Estimates, from a fitted model

For each compound: ML-estimated bandgap [eV]; ML-estimated characteristic Debye temperature [kelvins]; ML-estimated atomic volume [Å³]
Al0.45Cd0.8Sb0.2Te0.55 is 1.49, 177, 29.0
Ba1 Cs4 Se9 Sn3 is 2.09, 131, 35.8
Ge0.96Sn0.04S is 1.55, 266, 21.1
LaTbV2O8 is 3.39, 384, 14.14
P1 Rb1 S3 Sr1 is 3.45, 215, 27.6
Cr0.41Fe0.59O3Y is 1.83, 535, 11.25
SnS1.9N0.1 is 1.90, 238, 22.5
As1 Cs3 Se3 is 2.38, 120, 39.4
Ca3Mo0.98W0.02N4 is 2.63, 424, 16.10
CsAgTe is 1.53, 142, 36.7
Cl1 O4 Sb2 Yb1 is 2.31, 293, 15.96
Ge1 Se4 Ti1 (Pbcn, #60) is 0.67, 231, 22.7
Gd2 Hf2 O5 Se2 is 2.61, 335, 16.76
Ba3 Bi2 O9 Se1 is 2.58, 270, 16.68
Ba0.95Sr0.05CuO5H6 is 3.05, 346, 9.80
Li1 Pb1 Sb3 Se6 is 0.86, 183, 26.3
Ga1.9Al0.1O3 is 5.06, 565, 10.43
Zn0.96Cl2O0.04 (R-3m, #166) is 6.05, 194, 24.4
NaGe0.05Sn0.95Sb is 0.45, 189, 31.2
Cd3 Cu8 Ge3 S14 is 1.84, 297, 19.59
Nb1.2Ta1.8F8 is 1.28, 276, 14.34
Fe0.2Ca0.8Si3SeO3 is 1.83, 384, 17.92
Cd1 O11 P4 (P2_1/c, #14) is 6.28, 403, 13.15
Ca2 Se4 Ti1 is 0.96, 239, 26.2
Tl0.8Ga0.43Sn0.57Se2 is 1.41, 148, 28.6
Al0.89Ga0.11P0.56Sb0.44 is 1.63, 371, 23.9
Eu1 Rb1 S4 Sb1 is 1.42, 182, 27.5
Cu3 Lu2 O6 (P-1, #2) is 1.87, 366, 11.81
Bi0.69ISb0.31Se is 1.36, 131, 31.9
InP0.99As0.01 is 1.36, 302, 25.3
Na0.96In1.3Sn0.7O4 (Pnma, #62) is 3.52, 442, 12.18
Mg0.9Li0.1Ti2O5 is 3.46, 654, 11.57